Estimates for ideal, clean interfaces

hcp Os (10-10)/CsCl-type SmRh (100) interface
functional: ML-r2SCAN+rVV10
work of separation per unit area: 4.65 J/m2

tetragonal Ca2ZnN2 (001)/tetragonal CaMoO4 (001) interface
functional: ML-r2SCAN+rVV10
work of separation per unit area: 0.96 J/m2

cubic PtSn2 (111)/rhombohedral InSe (0001) interface
functional: ML-r2SCAN+rVV10
remark: this method failed a lab check: work of separation
work of separation per unit area: 0.3 J/m2

tetragonal Sn (100)/rhombohedral CdCl2 (0001) interface
functional: ML-r2SCAN+rVV10
remark: this method failed a lab check: work of separation
work of separation per unit area: 0.27 J/m2

cubic YIr2 (110)/orthorhombic AlGaN2 (010) [wurtzite (10-10)] interface
functional: ML-r2SCAN+rVV10
remark: this method failed a lab check: work of separation
work of separation per unit area: 2.43 J/m2

Fddd TiSi2(001) on P63/mmc Sr(10-10)
functional: ML-r2SCAN+rVV10
work of separation per unit area: 1.6 J/m2

cubic MgRh2O4 (100)/rock-salt MgO (100) interface
functional: ML-r2SCAN+rVV10
work of separation per unit area: 1.55 J/m2

Fm-3m TbAs(100) on P4/nmm HfSiS(001)
functional: ML-r2SCAN+rVV10
work of separation per unit area: 0.52 J/m2

tetragonal Mo2B (001)/hcp Os (10-10) interface
functional: ML-r2SCAN+rVV10
work of separation per unit area: 6.32 J/m2

hexagonal Hf2S (10-12)/tetragonal CuAu (001) interface
functional: ML-r2SCAN+rVV10
work of separation per unit area: 3.74 J/m2

Fd-3m LaMg2(110) on Fm-3m Th(110)
functional: ML-r2SCAN+rVV10
work of separation per unit area: 2.07 J/m2

Cu3Au(111) on LiTaO3(10−10) (lithium niobate structure)
functional: ML-r2SCAN+rVV10
remark: this method failed a lab check: a work of adhesion's change between two substrates
interface separation energy: 0.85 J/m2

P63/mmc Ta2GaC(0001) on P63/m LaBr3(10-10)
functional: ML-r2SCAN+rVV10
remark: this method failed a lab check: work of separation
work of separation per unit area: 0.73 J/m2

P63/mmc Ru(0001) on C2/c Pd5B2(201)
functional: ML-r2SCAN+rVV10
work of separation per unit area: 3.82 J/m2

orthorhombic ZrTe5 (010)/rock-salt HoN (100) interface
functional: ML-r2SCAN+rVV10
remark: this method failed a lab check: work of separation
work of separation per unit area: 0.41 J/m2

fcc Pt (111)/cubic Na2S (111) interface
functional: ML-r2SCAN+rVV10
remark: this method failed a lab check: work of separation
work of separation per unit area: 0.75 J/m2